* junction between β-Ga1.75Al0.25O3 and β-Ga2O3 grown on β-Al1.5In0.5O3(010): an ML model of a dielectric-dependent hybrid + spin-orbit coupling (remark: this method failed a lab check) hole barrier from the first layer into the second 0.03 eV
* junction between YIn0.75Al0.25O3 and LaAlO3 grown on SrHf0.25Ti0.75O3(001): an ML model of a dielectric-dependent hybrid + spin-orbit coupling (remark: this method failed a lab check) hole barrier from the first layer into the second 0.01 eV
* junction between CaSnO3 and Ag0.5K0.5SbO3 grown on NdScO3(001): an ML model of a dielectric-dependent hybrid + spin-orbit coupling (remark: this method failed a lab check) hole barrier from the first layer into the second -1.21 eV
* junction between β-Ga1.75In0.25O3 and β-Al1.25In0.5Ga0.25O3 grown on β-Al0.25In0.25Ga1.5O3(010): an ML model of a dielectric-dependent hybrid + spin-orbit coupling (remark: this method failed a lab check) hole barrier from the first layer into the second 0.12 eV
* β-AlGaO3/β-In0.25Ga1.75O3 on β-Ga2O3(−201): an ML model of a dielectric-dependent hybrid + spin-orbit coupling (remark: this method failed a lab check) hole barrier from the first layer into the second -0.31 eV
* junction between β-Al1.25In0.5Ga0.25O3 and β-Al0.75In0.5Ga0.75O3 grown on β-AlGaO3(−201): an ML model of a dielectric-dependent hybrid + spin-orbit coupling (remark: this method failed a lab check) hole barrier from the first layer into the second -0.19 eV
* junction between KNb0.75Ta0.25O3 and LaGaO3 grown on SrZrO3(001): an ML model of a dielectric-dependent hybrid + spin-orbit coupling (remark: this method failed a lab check) hole barrier from the first layer into the second 0.26 eV
* junction between SrHf0.75Zr0.25O3 and CaZrO3 grown on Ba0.5Sr0.5TiO3(001): an ML model of a dielectric-dependent hybrid + spin-orbit coupling (remark: this method failed a lab check) hole barrier from the first layer into the second -0.06 eV